Machine-learning estimates, not calculations

Fm-3m NbN(100) on Im-3m Nb(111) was studied in surrogate r²SCAN+rVV10, where its work of separation equals 2.95 J/m². Within surrogate r²SCAN+rVV10, Cd(10-11) (P63/mmc) deposited on SrS2(001) (I4/mcm) (remark: this method failed a lab check: work of separation) is found to have a work of separation of 1.44 J/m². TmIn3(100) (Pm-3m) deposited on Y2C(10-14) (R-3m) was studied in surrogate r²SCAN+rVV10, where its work of separation equals 1.96 J/m². Within surrogate r²SCAN+rVV10, PrN(100) (Fm-3m) deposited on CoO(100) (Fm-3m) is found to have a work of separation of 1.11 J/m².